# Properties predicted by machine learning (not calculations)

Crystal	Symmetry	Case	Functional	Remark	Result
NbDySr2O6	P2_1/c	Tm_Dy	ML-DD-RSH-CAM	further charges may be stable; 4f levels left out	transition level above valence band (+1/0) 1.56 eV
Sc3MgY3S8	R-3m	-	ML-r2SCAN	-	bulk modulus 86 GPa
Na2O(111)/Al2TiO5(010) heterojunction	-	-	ML-r²SCAN+rVV10 with HSE06 band edges	-	valence offset (film less substrate) 3.19 eV
PbCaRb2Sb2	Ibam	neutral V_Sb, under antimony-rich conditions	ML-r²SCAN+rVV10	-	formation energy 2.25 eV
SrSnS3	Pnma	Sm on Sn's site	ML-r²SCAN with HSE06 band edges	further charges may be stable; 4f levels left out	transition level above valence band (0/-1) 0.24 eV
CaAu2Se4O16	C2/m	-	ML-r2SCAN	without LO-TO splitting	highest zone-center phonon 976 cm⁻¹
LuMoAs3O12 (001) surface	P2_1/c	-	ML-r2SCAN	-	ionization energy 8.27 eV
Hf3Rh4Hg	R-3m	(11-20) surface	ML-r2SCAN	-	work function 4.30 eV
Ca2HfSnN4	P2/m	-	ML-r2SCAN	-	electron effective mass 0.41 electron masses
Co2CaAs2	I4/mmm	-	ML-r2SCAN	-	plasma frequency 4.01 eV
OsBaF6	R-3	-	ML-r2SCAN	without LO-TO splitting	highest zone-center phonon 615 cm⁻¹
Pd9Cr2Mn10Mg3	Pmmm	-	ML-r2SCAN	-	bulk modulus 111 GPa